At the ML-r²SCAN level, Al2O3 with a HfPd overlayer (remark: a learned potential made the glass; this method failed a lab check) shows an eWF of 3.9 eV.
At the ML-r²SCAN level, Al2O3 with a crystalline Ru3Ir overlayer (remark: a learned potential made the glass; this method failed a lab check) shows an eWF of 5.0 eV.
At the ML-r²SCAN level, ZrO2 with a Zr3La overlayer (remark: a learned potential made the glass; this method failed a lab check) shows an eWF of 3.6 eV.
According to ML-r²SCAN, HfO2 with an InSi3 overlayer (remark: a learned potential made the glass; this method failed a lab check) has an eWF of 3.8 eV.
According to ML-r²SCAN, HfO2 with a crystalline AuV overlayer (remark: a learned potential made the glass; this method failed a lab check) has an eWF of 4.2 eV.
At the ML-r²SCAN level, HfSiO4 with a largely disordered Zr3Cu overlayer, with 4.5 interfacial O atoms per nm² (remark: a learned potential made the glass; this method failed a lab check) shows an eWF of 3.9 eV.
According to ML-r²SCAN, ZrO2 with a GaTa overlayer (remark: a learned potential made the glass; this method failed a lab check) has an eWF of 4.0 eV.
At the ML-r²SCAN level, ZrO2 with a CoW overlayer (remark: a learned potential made the glass; this method failed a lab check) shows an eWF of 4.2 eV.
At the ML-r²SCAN level, HfO2 with a W3Sn overlayer, with 4.5 interfacial O atoms per nm² (remark: a learned potential made the glass; this method failed a lab check) shows an eWF of 4.5 eV.
According to ML-r²SCAN, Al2O3 with a PtTl overlayer (remark: a learned potential made the glass; this method failed a lab check) has an eWF of 4.1 eV.
At the ML-r²SCAN level, crystalline NbZrC2 on amorphous HfO2 with 4.5 O/nm² between them (remark: a learned potential made the glass; this method failed a lab check) shows an eWF of 3.6 eV.
At the ML-r²SCAN level, ZrO2 with a crystalline Ta3PdN4 overlayer (remark: a learned potential made the glass; this method failed a lab check) shows an eWF of 4.4 eV.
According to ML-r²SCAN, SiO2 with a crystalline MgHf overlayer (remark: a learned potential made the glass; this method failed a lab check) has an eWF of 3.4 eV.
According to ML-r²SCAN, In3Hf on amorphous SiO2 (remark: a learned potential made the glass; this method failed a lab check) has an eWF of 4.2 eV.
According to ML-r²SCAN, ZrO2 with a GaW overlayer (remark: a learned potential made the glass; this method failed a lab check) has an eWF of 4.0 eV.
According to ML-r²SCAN, HfSiO4 with a Si overlayer (remark: a learned potential made the glass; this method failed a lab check) has an eWF of 4.0 eV.
At the ML-r²SCAN level, Al2O3 with a crystalline TcW overlayer, with 2 interfacial O atoms per nm² (remark: a learned potential made the glass; this method failed a lab check) shows an eWF of 4.5 eV.
At the ML-r²SCAN level, SiO2 with a Pb overlayer (remark: a learned potential made the glass; this method failed a lab check) shows an eWF of 3.9 eV.
According to ML-r²SCAN, Al2O3 with a Cr3Rh overlayer (remark: a learned potential made the glass; this method failed a lab check) has an eWF of 4.3 eV.
At the ML-r²SCAN level, Mo on amorphous ZrO2 with 4.5 O/nm² between them (remark: a learned potential made the glass; this method failed a lab check) shows an eWF of 4.2 eV.
According to ML-r²SCAN, ZrO2 with a crystalline Al3Ta overlayer (remark: a learned potential made the glass; this method failed a lab check) has an eWF of 3.7 eV.
At the ML-r²SCAN level, HfO2 with a Ti3Pb overlayer (remark: a learned potential made the glass; this method failed a lab check) shows an eWF of 3.6 eV.
At the ML-r²SCAN level, ZrO2 with a crystalline AgNi overlayer, with 7 interfacial O atoms per nm² (remark: a learned potential made the glass; this method failed a lab check) shows an eWF of 5.6 eV.
At the ML-r²SCAN level, HfO2 with a Ta3Cd overlayer (remark: a learned potential made the glass; this method failed a lab check) shows an eWF of 3.7 eV.
At the ML-r²SCAN level, Al2O3 with a MgTi overlayer (remark: a learned potential made the glass; this method failed a lab check) shows an eWF of 3.4 eV.
At the ML-r²SCAN level, SiO2 with a Ta3Sc overlayer (remark: a learned potential made the glass; this method failed a lab check) shows an eWF of 3.6 eV.
According to ML-r²SCAN, HfO2 with a Sr3Ru overlayer, with 7 interfacial O atoms per nm² (remark: a learned potential made the glass; this method failed a lab check) has an eWF of 3.3 eV.
At the ML-r²SCAN level, HfSiO4 with a crystalline Hf3AlN4 overlayer, with 2 interfacial O atoms per nm² (remark: a learned potential made the glass; this method failed a lab check) shows an eWF of 3.9 eV.
At the ML-r²SCAN level, HfSiO4 with a crystalline NbTiC2 overlayer (remark: a learned potential made the glass; this method failed a lab check) shows an eWF of 4.4 eV.
According to ML-r²SCAN, WY on amorphous ZrO2 (remark: a learned potential made the glass; this method failed a lab check) has an eWF of 3.6 eV.
At the ML-r²SCAN level, HfO2 with a crystalline AlNb overlayer, with 7 interfacial O atoms per nm² (remark: a learned potential made the glass; this method failed a lab check) shows an eWF of 3.8 eV.
At the ML-r²SCAN level, Al2O3 with a crystalline HfCoN2 overlayer (remark: a learned potential made the glass; this method failed a lab check) shows an eWF of 3.7 eV.